Estimated by a model fitted to DFT

## Pnma SrRuO3 (010) on top of P2_1/c NdS2 (100)
ML-estimated r2SCAN+rVV10 results
remark: this method failed a lab check: work of separation
work of interfacial separation: 2.51 J m⁻²

## Fm-3m Th(100) on Fd-3m C(100)
ML-estimated r2SCAN+rVV10 results
remark: this method failed a lab check: work of separation
work of interfacial separation: 4.6 J m⁻²

## Sb(0001) on WC-ended W2C(110) (ζ-Fe2N structure)
ML-estimated r2SCAN+rVV10 results
remark: this method has passed no lab check, and failed one on pairs that react
work of separation (WoS): 2.09 J m⁻²

## R-3m Sr3P2O8 (0001) on top of P6_3/mmc GaS (0001)
ML-estimated r2SCAN+rVV10 results
work of interfacial separation: 0.28 J m⁻²

## Pm-3m ScF3 (110) on top of Ibam SiS2 (010)
ML-estimated r2SCAN+rVV10 results
work of interfacial separation: 0.21 J m⁻²

## Cmcm YGe(111) on I4/m Ti5Se4(110)
ML-estimated r2SCAN+rVV10 results
work of interfacial separation: 1.1 J m⁻²

## Fm-3m Al (110) on top of I4/mmm MoSi2 (110)
ML-estimated r2SCAN+rVV10 results
work of interfacial separation: 2.41 J m⁻²

## P6_322 Ni3N (0001) on top of Pnma SnSe (100)
ML-estimated r2SCAN+rVV10 results
remark: this method failed a lab check: work of separation
work of interfacial separation: 1.81 J m⁻²

## P-3m1 Ta2C (10-10) on top of Fm-3m PbS (110)
ML-estimated r2SCAN+rVV10 results
remark: this method failed a lab check: work of separation
work of interfacial separation: 2.55 J m⁻²

## Pm-3m FeCo (110) on top of Pm-3m TmMg (100)
ML-estimated r2SCAN+rVV10 results
work of interfacial separation: 3.23 J m⁻²

## C2/m ZnV2O6 (001) on top of C2/c Y2SiO5 (20-1)
ML-estimated r2SCAN+rVV10 results
work of interfacial separation: 1.19 J m⁻²

## Fm-3m HfN (100) on top of P6_3/mmc Mg (10-10)
ML-estimated r2SCAN+rVV10 results
work of interfacial separation: 1.54 J m⁻²

## F-43m LiAlSi(110) on Fm-3m LiH(100)
ML-estimated r2SCAN+rVV10 results
work of interfacial separation: 0.43 J m⁻²

## I4/mmm TiH2(101) on I41/a SrAu2O4(100)
ML-estimated r2SCAN+rVV10 results
remark: this method failed a lab check: work of separation
work of interfacial separation: 4.28 J m⁻²

## C2/m CuAl (11-2) on top of Im-3m Na (100)
ML-estimated r2SCAN+rVV10 results
work of interfacial separation: 1.15 J m⁻²

## P2_1/m ZrS3 (001) on top of Pnma YF3 (010)
ML-estimated r2SCAN+rVV10 results
work of interfacial separation: 0.26 J m⁻²